Estimated by a model fitted to DFT

Within surrogate r2SCAN+rVV10, a film of VRh3(100) on K2Se3(010) (remark: this method failed a lab check: work of separation) is found to have a work of separation of 2.93 J/m².
Within surrogate r2SCAN+rVV10, a film of ScSe(100) on ZnO(11-20) (remark: this method failed a lab check: work of separation) is found to have a work of separation of 1.89 J/m².
Within surrogate r2SCAN+rVV10, P4/mmm MnIr(101) on Fd-3m LaRh2(110) is found to have a work of separation of 3.54 J/m².
a film of Mo3Si(100) on Ca2V2O7(100) was studied in surrogate r2SCAN+rVV10 (remark: this method failed a lab check: work of separation), where its work of separation equals 1.68 J/m².
Within surrogate r2SCAN+rVV10, a film of NiS(02-21) on LaInO3(100) (remark: this method failed a lab check: work of separation) is found to have a work of separation of 1.05 J/m².
P63/mmc Mg(10-10) on R-3m HgIn(01-12) was studied in surrogate r2SCAN+rVV10, where its work of separation equals 1.31 J/m².
a film of Mo(100) on Mo3Ga(100) was studied in surrogate r2SCAN+rVV10, where its work of separation equals 5.1 J/m².
a film of cubic TaN(100) on LiO(0001) was studied in surrogate r2SCAN+rVV10 (remark: this method failed a lab check: work of separation), where its work of separation equals 2.06 J/m².
a film of TmIn3(111) on Ni(111) was studied in surrogate r2SCAN+rVV10, where its work of separation equals 3.06 J/m².
a film of Si3Ge(110) [diamond structure (100)] on CoAl2O4(100) was studied in surrogate r2SCAN+rVV10, where its work of separation equals 2.44 J/m².
Within surrogate r2SCAN+rVV10, P63/mmc Tb(10-10) on P4/mmm NbRu(101) is found to have a work of separation of 3.33 J/m².
a film of Ho(0001) on V2AlC(0001) was studied in surrogate r2SCAN+rVV10, where its work of separation equals 3.57 J/m².
Within surrogate r2SCAN+rVV10, F-43m AgI(110) on Pa-3 ZnSe2(100) is found to have a work of separation of 0.37 J/m².
a film of VTc(110) on Bi2O3(10-1) was studied in surrogate r2SCAN+rVV10 (remark: this method failed a lab check: work of separation), where its work of separation equals 1.49 J/m².
a film of LaCuO3(11-20) on RbPrSe2(10-14) was studied in surrogate r2SCAN+rVV10 (remark: this method failed a lab check: work of separation), where its work of separation equals 1.37 J/m².
a film of CaI2(0001) on BaS(100) was studied in surrogate r2SCAN+rVV10, where its work of separation equals 0.21 J/m².
Within surrogate r2SCAN+rVV10, a film of Ru2B3(10-10) on V2GaC(10-10) is found to have a work of separation of 3.4 J/m².
a film of HfGeO4(001) on Ba2ZnAs2(010) was studied in surrogate r2SCAN+rVV10, where its work of separation equals 0.72 J/m².
Within surrogate r2SCAN+rVV10, a film of CuSe2(010) on Hf3Al3C5(0001) is found to have a work of separation of 2.34 J/m².
Within surrogate r2SCAN+rVV10, a film of FeNi3(100) on Ge(111) (remark: this method failed a lab check: work of separation) is found to have a work of separation of 2.92 J/m².
Within surrogate r2SCAN+rVV10, a film of Ru5Si3(100) on ThN(111) is found to have a work of separation of 4.46 J/m².
a film of InGaN2(110) [wurtzite (10-10)] on Nd2O2S(0001) was studied in surrogate r2SCAN+rVV10, where its work of separation equals 1.22 J/m².
Within surrogate r2SCAN+rVV10, a film of PdGe(111) on Pm(0001) is found to have a work of separation of 3.16 J/m².
Within surrogate r2SCAN+rVV10, a film of MgAu(111) on Mg3Sb2(10-11) (remark: this method failed a lab check: work of separation) is found to have a work of separation of 1.23 J/m².